Calculated results with some random noise added

| formula | symmetry | case | functional | result |
|---|---|---|---|---|
| monoclinic HfO2 | P21/c | C on O's site next to Sr on Hf's site | approximate hybrid DFT (HSE06) | E(−/2−) - E_VBM 3.48 eV |
| α-Al2O3 | R-3c | La_{Al}–Ti_{Al} center | approximate hybrid DFT (HSE06) | E(+/0) - E_VBM 4.16 eV |